At the ML-r2SCAN level, Sc2Ni2Ge in Immm shows a −Re(ε)/Im(ε) at a wavelength of 633 nm of 0.04. At the ML-r2SCAN level, Y6Ge2N in P4/mmm shows a −Re(ε)/Im(ε) at a wavelength of 633 nm of 0.01. At the ML-r2SCAN level, Hf5ZnFeCo2Sn2C4 in P4/mmm shows a −Re(ε)/Im(ε) at a wavelength of 633 nm of 0.00. At the ML-r2SCAN level, YbPt2Sn in Fm-3m shows a −Re(ε)/Im(ε) at a wavelength of 633 nm of 0.81. According to ML-r2SCAN, RhCuPt2 in Cmmm has a −Re(ε)/Im(ε) at a wavelength of 633 nm of 0.99. At the ML-r2SCAN level, WPt4Ag in Pmmm shows a −Re(ε)/Im(ε) at a wavelength of 633 nm of 0.19. According to ML-r2SCAN, Cu3Sb2Pt8Au3 in I4/mmm has a −Re(ε)/Im(ε) at a wavelength of 633 nm of 0.30. At the ML-r2SCAN level, AgIn8 in P63/mmc shows a −Re(ε)/Im(ε) at a wavelength of 633 nm of 2.49. At the ML-r2SCAN level, Y15Mg3Co2Ir11Rh2 in Immm shows a −Re(ε)/Im(ε) at a wavelength of 633 nm of 0.30. At the ML-r2SCAN level, Mn2PdAu2 in C2/m shows a −Re(ε)/Im(ε) at a wavelength of 633 nm of 0.10. At the ML-r2SCAN level, Y2Pt3AgAl4 in P-4m2 shows a −Re(ε)/Im(ε) at a wavelength of 633 nm of 0.91. According to ML-r2SCAN, Ca3Zr2Co2Si3Bi4 in I4/mcm has a −Re(ε)/Im(ε) at a wavelength of 633 nm of 0.00. At the ML-r2SCAN level, Ag4CoNi4 in I4/mmm shows a −Re(ε)/Im(ε) at a wavelength of 633 nm of 0.71. According to ML-r2SCAN, FIrInSn in R3m has a −Re(ε)/Im(ε) at a wavelength of 633 nm of 0.06. At the ML-r2SCAN level, Sc2Mn10Co10W in P3 shows a −Re(ε)/Im(ε) at a wavelength of 633 nm of 0.00. At the ML-r2SCAN level, SrNiPtGe2 in P4/nmm shows a −Re(ε)/Im(ε) at a wavelength of 633 nm of 0.66. At the ML-r2SCAN level, Sc6IrCu2 in Immm shows a −Re(ε)/Im(ε) at a wavelength of 633 nm of 0.12. According to ML-r2SCAN, Ca12Ni6Ge in Im-3 has a −Re(ε)/Im(ε) at a wavelength of 633 nm of 0.18. According to ML-r2SCAN+rVV10, Ba2CaSn7Pb2 in C2/m has a −Re(ε)/Im(ε) at a wavelength of 633 nm of 0.32. According to ML-r2SCAN, Ga7Cu2Sn2Pd4 in Pmm2 has a −Re(ε)/Im(ε) at a wavelength of 633 nm of 0.52. At the ML-r2SCAN level, Ni2AlSi3 in Pn-3m shows a −Re(ε)/Im(ε) at a wavelength of 633 nm of 0.00. According to ML-r2SCAN, Ca2Y2Co in P4/mmm has a −Re(ε)/Im(ε) at a wavelength of 633 nm of 0.35. At the ML-r2SCAN level, Sr2AgAu3In4 in P-4m2 shows a −Re(ε)/Im(ε) at a wavelength of 633 nm of 0.91. At the ML-r2SCAN level, Ca2Tl2Si4NiIr3Pd6 in Fm-3m shows a −Re(ε)/Im(ε) at a wavelength of 633 nm of 0.13. At the ML-r2SCAN level, Ca2Pt in Fm-3m shows a −Re(ε)/Im(ε) at a wavelength of 633 nm of 0.83. At the ML-r2SCAN level, Rh9Ir2Pd in P4/mmm shows a −Re(ε)/Im(ε) at a wavelength of 633 nm of 1.10. At the ML-r2SCAN level, Nb4SnC2Se in P-6m2 shows a −Re(ε)/Im(ε) at a wavelength of 633 nm of 0.26. According to ML-r2SCAN, Al8Ag2C3N3 in P-3m1 has a −Re(ε)/Im(ε) at a wavelength of 633 nm of 0.02. At the ML-r2SCAN level, CaY2Ag3Al3 in Amm2 shows a −Re(ε)/Im(ε) at a wavelength of 633 nm of 0.22. According to ML-r2SCAN, CaAl2Ga2Ni in P4/mmm has a −Re(ε)/Im(ε) at a wavelength of 633 nm of 0.01. At the ML-r2SCAN level, BaPtBi2In4 in R-3m shows a −Re(ε)/Im(ε) at a wavelength of 633 nm of 0.05. According to ML-r2SCAN, Co2N in Cm has a −Re(ε)/Im(ε) at a wavelength of 633 nm of 0.10.